These calculated values have been blurred a little, so none is exact.

System: a C atom occupying an O lattice site paired with a Ga atom occupying a Si lattice site in low quartz (SiO₂) (remark: C_O–Ga_Si can rearrange into a lower defect); functional: approximate HSE06; association energy (isolated defects minus complex) for neutral pair from neutral constituents: about 2.51 eV.
Turning to a La atom occupying a Zr lattice site paired with a N atom occupying an O lattice site in zircon (ZrSiO₄), the approximate HSE06 association energy (isolated defects minus complex) for neutral pair from neutral constituents amounts to 1.64 eV.
Evaluating the electron SBH shift for P for Si in plane 2 (site 1, with 4 Si as neighbours) at a contact of amorphous Co0.50Si0.50 on Si, sample 2 with approximate HSE06 + SOC gives -0.55 eV.
The approximate HSE06 metastable transition level ε(0/-1) measured down from the CBM for a C atom occupying an O lattice site paired with a Cl atom occupying an O lattice site in monoclinic ZrO₂ (remark: a level of C_O–Cl_O may be missing) is 2.44 eV.
For the migration energy (E_m) parallel to [0 0 1] for migration of the S_{O}–V_{O} pair in α-quartz GeO₂ (neutral charge state) (remark: The program warned of excitonic_instability at the lowest form or on the highest hop, so an electronic state may not be the lowest; At the highest saddle the closed shell isn't the lowest electronic state), the approximate HSE06 value is about 3.8 eV.
For reference, the approximate HSE06 ΔE (substituting for As in bulk In₀.₅Ga₀.₅As, relative to the main interface site) for interfacial Se occupying As or P lattice sites in the In₀.₅Ga₀.₅As/InP(001) heterostructure (areal density 1.43 × 10¹⁴ cm⁻²) is -0.04 eV.
Our approximate HSE06 estimate of the association energy (isolated defects minus complex) for neutral pair from neutral constituents for an In atom occupying a Ga lattice site paired with a Se atom occupying an As lattice site in zinc-blende GaAs is about 0.37 eV.
With exchange and correlation described by approximate r²SCAN, the segregation energy at the most favorable site for Ca-doped Pt at 850 K is about -1.78 eV.
In the case of a N atom occupying an O lattice site paired with interstitial H in monoclinic HfO₂ (P2₁/c), the association energy (isolated defects minus complex) for N_{O}⁺¹ + Hᵢ⁺¹ -> (N_{O}-Hᵢ)⁺² from approximate PBE0 is 0.83 eV.
The association energy (isolated defects minus complex) for Mg_{Si}⁻² + V_{Si}⁻¹ -> (Mg_{Si}-V_{Si})⁻³ for Mg on Si's site next to a vacancy of Si in 4H-SiC (P63mc) (remark: Mg_Si–v_Si(-3) can rearrange into a lower defect; Mg_Si–v_Si can rearrange into a lower defect; v_Si can rearrange into a lower defect), according to approximate HSE06, is -0.88 eV.
Method: approximate r²SCAN; property: upper limit of the migration energy within the (0 1 0) plane; structure: interstitial Mo diffusion in polar orthorhombic HfO₂ (2+ charge state) (remark: If the spin changes on the way, to 2 unpaired electrons, the barrier in r2SCAN could be as low as 2.79 eV; If the spin changes on the way, to 2 unpaired electrons, the barrier in HSE06 could be as low as 2.98 eV); value: about 2.88 eV.
For the band offset VBM(RbHoS₂) − VBM(MgCl₂) of a rhombohedral RbHoS₂ (10-14)/trigonal MgCl₂ (0001) stack (remark: 4f levels left out), approximate r2SCAN+rVV10 with HSE06 band edges yields about 4.15 eV.
The approximate r2SCAN (VASP, relaxed, spin orbit: False) value of the electron SBH shift for the antimony impurity occupying germanium site 3 in plane 4, surrounded by 1 Ge and 3 Si, at an amorphous Ti₀.₅₀(Si,Ge)0.50 contact on Si₀.₅Ge₀.₅ (sample 8) is -0.6 eV.
